A fitted model's guesses for real and hypothetical materials (not first-principles results).

Al5 Mg1 O22 Pb3 Sb3 [#2] was studied in ML-r²SCAN, where its single-crystal elastic constant C11 equals 327 GPa.

YZr4N6 [C2/m] was studied in ML-r²SCAN, where its single-crystal elastic constant C11 equals 394 GPa.

Within ML-r²SCAN, Ag1 O1 Sc3 [#63] is found to have a single-crystal elastic constant C11 of 177 GPa.

Within ML-r²SCAN, Pd1 Pt1 Rh1 Ta1 [#88] is found to have a single-crystal elastic constant C11 of 347 GPa.

Sr2MgPd3Ga4 [P-4m2] was studied in ML-r²SCAN, where its single-crystal elastic constant C11 equals 101 GPa.

Within ML-r²SCAN, B6 C6 N1 Sc7 [#65] is found to have a single-crystal elastic constant C11 of 399 GPa.

Within ML-r²SCAN, Sr2Ho6CoTc8Au [R3m] is found to have a single-crystal elastic constant C11 of 153 GPa.

Within ML-r²SCAN, SrIrTeO6 [P312] is found to have a single-crystal elastic constant C11 of 226 GPa.

P1 Sc1 Te3 [#12] was studied in ML-r2SCAN+rVV10, where its single-crystal elastic constant C11 equals 56 GPa.

Li1 Si2 [#140] was studied in ML-r²SCAN, where its single-crystal elastic constant C11 equals 122 GPa.

Within ML-r²SCAN, Al8 Ce1 Mo4 [#20] is found to have a single-crystal elastic constant C11 of 268 GPa.

Ca1 Ge2 Mg1 Ru1 [#119] was studied in ML-r²SCAN, where its single-crystal elastic constant C11 equals 140 GPa.

Ca1 Mn3 Sn2 [#183] was studied in ML-r²SCAN, where its single-crystal elastic constant C11 equals 97 GPa.

Ni3 Rh1 Si3 Zr1 [#156] was studied in ML-r²SCAN, where its single-crystal elastic constant C11 equals 314 GPa.

Cu4 Ir9 La8 P16 Zn3 [#115] was studied in ML-r²SCAN, where its single-crystal elastic constant C11 equals 224 GPa.

Within ML-r²SCAN, Al2 La1 Rh1 [#10] is found to have a single-crystal elastic constant C11 of 144 GPa.